Estimates, from a fitted model

For each compound: ML-estimated total thermal conductivity [W/(cm K)]; ML-estimated atomic volume [Å³]; ML-estimated shear modulus [GPa]; ML-estimated melting point T_m [kelvins]; ML-estimated Young's modulus [GPa]
TaSm$_3$O$_7$ = 0.0118, 13.9, 79, 2465, 197
Pr$_{1.008}$Ti$_{4.032}$Si$_{2.44}$Al$_{0.52}$ = 0.063, 17.7, 71, 1919, 178
Cu$_2$MgGeSe$_4$ = 0.0213, 23, 23, 1124, 63
AgYO$_2$ = 0.067, 16.4, 34, 2044, 92
In$_2$BaGeSe$_6$ = 0.0054, 28, 17, 1162, 44.0
SrMgC$_2$O$_6$ = 0.0314, 11.3, 40, 1340, 102
SnAg$_2$CdS$_4$ = 0.0097, 24, 15, 1163, 41.3
Br$_2$Cd$_3$Cl$_9$Cs$_4$Na = 0.0058, 31, 11, 803, 29.2
AlTe (C2/m, monoclinic) = 0.077, 30, 14, 1189, 33.9
Si$_{23}$H$_{22}$Re$_3$O = 0.0428, 14.6, 23, 722, 58
Ni2O3 = 0.094, 9.3, 74, 1438, 194
CdHfCs$_3$Cl$_9$ = 0.00456, 30, 10, 1014, 26.0
Ca$_2$LiCl$_5$ = 0.0174, 25, 12, 883, 30.7
Cd0.75Mg0.25Te = 0.0223, 33, 13, 1244, 36.2
Sn$_2$K$_2$S$_3$ (Pnma, orthorhombic) = 0.0108, 30, 11, 889, 28.0
CuCo$_{0.24}$Sn$_{1.76}$S$_4$ = 0.0122, 21, 27, 1033, 69
MnLa$_3$Sb$_5$ = 0.069, 28, 27, 1566, 70
In$_5$Sb$_{2.25}$P$_{0.75}$ = 0.134, 27, 17, 621, 47.3
MgEr$_2$S$_4$ = 0.0319, 24, 26, 1882, 68
Pb$_4$CdRb$_3$Cl$_{13}$ = 0.00363, 29, 9, 724, 23.2
YAl6 = 0.393, 19.0, 39, 1259, 100
Nd$_{0.04}$Y$_{1.96}$O$_3$ = 0.088, 15.0, 66, 2609, 175
HYW$_2$O$_8$ = 0.0288, 11.8, 42, 1469, 108
OF = 0.0227, 14.7, 4.2, 105, 10.6
CdMo2Se5 = 0.0329, 22, 28, 1345, 74
Cr$_3$TaS$_{3.96}$As$_{0.04}$ = 0.0336, 15.4, 54, 1646, 133
CeOPS$_2$ = 0.0146, 21, 26, 1407, 67
Ni$_4$Os = 0.339, 11.5, 110, 1640, 282
Zr$_{0.4}$Ti$_{0.6}$CoSb = 0.130, 17.6, 78, 1747, 194
CuHoTeO = 0.0202, 18.4, 33, 1705, 83
Fe$_2$Ti$_2$O$_7$ = 0.058, 10.6, 80, 1791, 221
TlO = 0.0195, 17.6, 19, 970, 48.3